a-As₄₉S₅₁ (at.%) by ML-r2SCAN+D3 (remark: a learned potential made the glass) => per-atom formation energy -0.03 eV per atom
amorphous Mg58As42 oxynitride with 16% N by ML-r2SCAN (remark: a learned potential made the glass) => per-atom formation energy -2.22 eV per atom
amorphous Si17Ga7Ge5Se71 by ML-r2SCAN+D3 (remark: a learned potential made the glass) => per-atom formation energy -0.31 eV per atom
a-Ge₂₂Te₂₂Se₅₆ (at.%) by ML-r2SCAN+D3 (remark: a learned potential made the glass) => per-atom formation energy -0.09 eV per atom
amorphous Ga23As13Se45S19 by ML-r2SCAN+D3 (remark: a learned potential made the glass) => per-atom formation energy -0.36 eV per atom
a-(Ta₂O₅)₀.₄₉₆(MgO)₀.₃₇₄(Sc₂O₃)₀.₁₃ by ML-r2SCAN (remark: a learned potential made the glass) => per-atom formation energy -3.00 eV per atom
a-Si₀.₉₃Y₀.₀₇O₁.₆₃N₀.₂₂ by ML-r2SCAN (remark: a learned potential made the glass) => per-atom formation energy -2.69 eV per atom
a-(SiO₂)₀.₆₄₉(Al₂O₃)₀.₂₉₇(Ta₂O₅)₀.₀₅₄ by ML-r2SCAN (remark: a learned potential made the glass) => per-atom formation energy -2.98 eV per atom